Surrogate-model predictions

Calculations on vacancy-assisted diffusion of substitutional N on Si sites in 4H-SiC (singly negative) with ML-estimated DFT-HSE06 yield a migration barrier of 6.72 eV. With ML-estimated DFT-r2SCAN, we obtain for I migration by the vacancy mechanism in C in Fd-3m (diamond-cubic, on C's site, paired with a vacancy of C, charge +1) a migration barrier of 10.56 eV. Calculations on Nb migration by the interstitial mechanism in Sc2O3 in Ia-3 (bixbyite, charge +5) with ML-DFT-r2SCAN yield a migration barrier of 2.3 eV. Calculations on diffusion of interstitial Sn in rutile TiO2 (net charge 0) with ML-predicted DFT-r2SCAN yield a migration barrier of 1.15 eV. With ML-predicted DFT-r2SCAN, we obtain for diffusion of interstitial Co in ZnTe (singly positive) a migration barrier of 0.45 eV. With surrogate DFT-r2SCAN, we obtain for diffusion of interstitial Cr in wurtzite BeO (triply positive) a migration barrier of 1.98 eV. Calculations on diffusion of interstitial W in zinc-blende ZnS (doubly positive) with ML-DFT-r2SCAN yield a migration barrier of 1.15 eV. With ML-DFT-r2SCAN, we obtain for Te migration by the vacancy mechanism in HfO2 in P21/c (monoclinic, on O's site, paired with a vacancy of O, charge +2) a migration barrier of 2.96 eV. Calculations on diffusion of interstitial Ge in tetragonal ZrO2 (net charge +4) with surrogate DFT-HSE06 yield a migration barrier of 2.5 eV.